Estimated by a model fitted to DFT

aluminum tantalate (010) with a CuAu(001) overlayer / ML-r2SCAN+rVV10 (remark: this method failed a lab check: work of separation) / work per unit area to separate the interface into two free surfaces 1.37 J/m²
film of platinum(111) on polar orthorhombic hafnia-type zirconia(100) / ML-r2SCAN+rVV10 (remark: this method failed a lab check: a work of adhesion's change between two substrates) / reversible work per unit area to separate the interface into two free surfaces 1.44 J/m²